Estimated by a model fitted to DFT

When a WC-type MoP (0001)/hexagonal ZnO (0001)A junction is calculated with ML-predicted r²SCAN+rVV10 (remark: this method failed a lab check: work of separation), the interfacial work of separation is 3.54 J/m².
When a hexagonal NbN (10-10)/orthorhombic BaPd (111) junction is calculated with ML-predicted r²SCAN+rVV10, the interfacial work of separation is 1.76 J/m².
When a hexagonal Pr (0001)/rhombohedral Bi4Se3 (0001) junction is calculated with ML-predicted r²SCAN+rVV10, the interfacial work of separation is 2.14 J/m².
We ran ML-predicted r²SCAN+rVV10 on I4/mcm Mo5Ge3(100) on Fm-3m Rh(111) and found that its interfacial work of separation is 3.45 J/m².
We ran ML-predicted r²SCAN+rVV10 on a cubic TbHg (111)/α-Ti2Se (010) junction and found that its interfacial work of separation is 2.73 J/m².
When a C15 LuIr2 (110)/pyrochlore Ca2Nb2O7 (110) junction is calculated with ML-predicted r²SCAN+rVV10 (remark: this method failed a lab check: work of separation), the interfacial work of separation is 1.61 J/m².
We ran ML-predicted r²SCAN+rVV10 on a fcc Ni (110)/tetragonal ZrO2 (001) junction (remark: this method failed a lab check: work of separation) and found that its interfacial work of separation is 1.77 J/m².
When a monoclinic Pt5Se4 (001)/tetragonal InGaSb2 (112) [zincblende (110)] junction is calculated with ML-predicted r²SCAN+rVV10 (remark: this method failed a lab check: work of separation), the interfacial work of separation is 0.96 J/m².
We ran ML-predicted r²SCAN+rVV10 on a cubic Yb (100)/C15 YPt2 (111) junction and found that its interfacial work of separation is 2.82 J/m².
We ran ML-predicted r²SCAN+rVV10 on a rock-salt NdTe (100)/fcc Al (111) junction and found that its interfacial work of separation is 1.16 J/m².
We ran ML-predicted r²SCAN+rVV10 on a trirutile Bi2MgO6 (100)/tetragonal BaHI (001) junction and found that its interfacial work of separation is 0.61 J/m².
When a hexagonal NiAs (10-11)/rhombohedral RbYS2 (11-20) junction is calculated with ML-predicted r²SCAN+rVV10 (remark: this method failed a lab check: work of separation), the interfacial work of separation is 1.07 J/m².
When a cubic LiZn (111)/hexagonal Mg (0001) junction is calculated with ML-predicted r²SCAN+rVV10, the interfacial work of separation is 1.06 J/m².
When a L12 ScRh3 (111)/hexagonal Tm (0001) junction is calculated with ML-predicted r²SCAN+rVV10, the interfacial work of separation is 4.01 J/m².
We ran ML-predicted r²SCAN+rVV10 on a trigonal SrGeTeO6 (0001)/monoclinic ZnSiO3 (100) junction and found that its interfacial work of separation is 1.83 J/m².
When P63/mmc Os(0001) on P63/mmc V2AlC(10-10) is calculated with ML-predicted r²SCAN+rVV10, the interfacial work of separation is 3 J/m².